Estimates from a network trained on simulations for materials that may not exist

With ML-r2SCAN, we obtain for V3Sb2S6 (space group P63/mcm) an absorptive part of the interband relative permittivity at 1.5 eV of 14. With ML-r2SCAN, we obtain for NaAl3PH7 (space group Pm) (at 300 K) a cutoff frequency for 90% of the phonon heat transport of 196 cm-1.